Estimated by a model fitted to DFT

BaHI (001)/SiO2 (100) (I-42d); ML-estimated r2SCAN+rVV10; work per unit area to separate the interface into two free surfaces 0.9 J/m^2
Mo2C (010)/LiAlSi (110); ML-estimated r2SCAN+rVV10 (remark: this method failed a lab check: work of separation); work per unit area to separate the interface into two free surfaces 2.8 J/m^2
Na (100)/TiGa3 (112); ML-estimated r2SCAN+rVV10; work per unit area to separate the interface into two free surfaces 1 J/m^2
I4/m Nb4N5(100) on P63mc CdS(10-10); ML-estimated r2SCAN+rVV10 (remark: this method failed a lab check: work of separation); work per unit area to separate the interface into two free surfaces 1.4 J/m^2
SrAg5 (10-10)/NdTe (100); ML-estimated r2SCAN+rVV10; work per unit area to separate the interface into two free surfaces 1.1 J/m^2
Tl (0001)/baddeleyite-structured HfO2 (001) stack; ML-estimated r2SCAN+rVV10 (remark: this method failed a lab check: a work of adhesion's change between two substrates); reversible work per unit area to separate the interface into two free surfaces 0.6 J/m^2
TiTc (100)/CuAu3 (100); ML-estimated r2SCAN+rVV10; work per unit area to separate the interface into two free surfaces 3.7 J/m^2
TiTe2 (0001)/ScPO4 (100); ML-estimated r2SCAN+rVV10 (remark: this method failed a lab check: work of separation); work per unit area to separate the interface into two free surfaces 0.2 J/m^2
I4/mmm Sr3Ti2O7(001) on I-42d ZnGeAs2(100); ML-estimated r2SCAN+rVV10; work per unit area to separate the interface into two free surfaces 1.1 J/m^2
TaSi2 (10-10)/CuAlSe2 (110); ML-estimated r2SCAN+rVV10 (remark: this method failed a lab check: work of separation); work per unit area to separate the interface into two free surfaces 1.4 J/m^2
ScGe (010)/V2GaC (10-10); ML-estimated r2SCAN+rVV10; work per unit area to separate the interface into two free surfaces 1.5 J/m^2
I-4 Ti3Ge(110) on Fm-3m LaMg3(110); ML-estimated r2SCAN+rVV10; work per unit area to separate the interface into two free surfaces 2.2 J/m^2
P63/mmc Ho(10-11) on P6/mmm LaCu2(10-11); ML-estimated r2SCAN+rVV10; work per unit area to separate the interface into two free surfaces 2.3 J/m^2
Ga (010)/Hf-terminated HfB2 (0001) stack; ML-estimated r2SCAN+rVV10 (remark: this method has passed no lab check, and failed one on pairs that react); reversible work per unit area to separate the interface into two free surfaces 3.7 J/m^2
Pb (100)/AlTi4N3 (0001); ML-estimated r2SCAN+rVV10; work per unit area to separate the interface into two free surfaces 2.6 J/m^2
Li (110)/KPrO2 (0001); ML-estimated r2SCAN+rVV10 (remark: this method failed a lab check: work of separation); work per unit area to separate the interface into two free surfaces 0.3 J/m^2
KCl (100)/Ar (111); ML-estimated r2SCAN+rVV10; work per unit area to separate the interface into two free surfaces 0.1 J/m^2
CuZn (110)/NbC (001) stack; ML-estimated r2SCAN+rVV10 (remark: this method has passed no lab check, and failed one on pairs that react); reversible work per unit area to separate the interface into two free surfaces 1.9 J/m^2
FeB (001)/ZrSi (001); ML-estimated r2SCAN+rVV10; work per unit area to separate the interface into two free surfaces 3 J/m^2
TiSi (110)/NaH (100); ML-estimated r2SCAN+rVV10 (remark: this method failed a lab check: work of separation); work per unit area to separate the interface into two free surfaces 0.9 J/m^2
Au (001)/TiAl-terminated Ti3AlN (111) stack; ML-estimated r2SCAN+rVV10 (remark: this method has passed no lab check, and failed one on pairs that react); reversible work per unit area to separate the interface into two free surfaces 3.8 J/m^2
Ag (110)/RbCaF3 (100); ML-estimated r2SCAN+rVV10 (remark: this method failed a lab check: work of separation); work per unit area to separate the interface into two free surfaces 0.5 J/m^2
P63/mmc VP(10-10) on Fddd Sc2S3(001); ML-estimated r2SCAN+rVV10 (remark: this method failed a lab check: work of separation); work per unit area to separate the interface into two free surfaces 0.6 J/m^2
Al (111)/LaPO4 (001) stack; ML-estimated r2SCAN+rVV10 (remark: this method failed a lab check: a work of adhesion's change between two substrates); reversible work per unit area to separate the interface into two free surfaces 0.7 J/m^2
Fe3Si (110)/Li2Te (111); ML-estimated r2SCAN+rVV10 (remark: this method failed a lab check: work of separation); work per unit area to separate the interface into two free surfaces 0.8 J/m^2
Lu (0001)/Au (111); ML-estimated r2SCAN+rVV10; work per unit area to separate the interface into two free surfaces 4 J/m^2
I4/mmm ZrH2(112) on P-3m1 Co2AlSi2(0001); ML-estimated r2SCAN+rVV10; work per unit area to separate the interface into two free surfaces 2.7 J/m^2
Pd (111)/BaS3 (101); ML-estimated r2SCAN+rVV10 (remark: this method failed a lab check: work of separation); work per unit area to separate the interface into two free surfaces 1.5 J/m^2
Pm-3m FeRh(110) on R-3 Mo3Te4(01-12); ML-estimated r2SCAN+rVV10; work per unit area to separate the interface into two free surfaces 1.2 J/m^2
Si (110)/KSmS2 (10-11); ML-estimated r2SCAN+rVV10; work per unit area to separate the interface into two free surfaces 0.9 J/m^2
hexagonal CdS (10-10)/Ac2O3 (0001); ML-estimated r2SCAN+rVV10; work per unit area to separate the interface into two free surfaces 1.1 J/m^2
P63/mmc La(0001) on Pm-3n V3Si(111); ML-estimated r2SCAN+rVV10; work per unit area to separate the interface into two free surfaces 2.9 J/m^2